Surrogate-model predictions

C2/m Ga4GeO8(001) on Fm-3m Rb2SnCl6(110) by surrogate r2SCAN+rVV10 -> work of separation 0.32 J/m2
film of CdTe (110) on SnO₂ (110) by surrogate r2SCAN+rVV10 -> work of separation 0.93 J/m2
film of SrS (100) on CrSi₂ (101̄0) by surrogate r2SCAN+rVV10 -> work of separation 1.37 J/m2
film of TiAl₃ (112) on LuIr₂ (100) by surrogate r2SCAN+rVV10 -> work of separation 4.46 J/m2
Cmcm FeAl6(100) on P6/mmm MgB2(10-11) by surrogate r2SCAN+rVV10 -> work of separation 2.33 J/m2
film of Ti₃SiC₂ (0001) on Ag₃Sn (100) by surrogate r2SCAN+rVV10 -> work of separation 3.59 J/m2
film of orthorhombic BiVO₄ (010) on HfSe₂ (0001) by surrogate r2SCAN+rVV10 -> work of separation 0.22 J/m2
film of WC (101̄0) on MgBe₂N₂ (101̄1) by surrogate r2SCAN+rVV10 (remark: this method failed a lab check: work of separation) -> work of separation 1.05 J/m2
film of Zr₃Si (100) on ZnGeP₂ (100) by surrogate r2SCAN+rVV10 (remark: this method failed a lab check: work of separation) -> work of separation 3.4 J/m2
film of Ba₃V₂O₈ (0001) on ScAl₃N₄ (010) [wurtzite (11-20)] by surrogate r2SCAN+rVV10 -> work of separation 0.82 J/m2
film of PtSi (101) on In (001) by surrogate r2SCAN+rVV10 -> work of separation 2.01 J/m2
film of YMg (110) on InGaN₂ (100) [wurtzite (11-20)] by surrogate r2SCAN+rVV10 (remark: this method failed a lab check: work of separation) -> work of separation 2.63 J/m2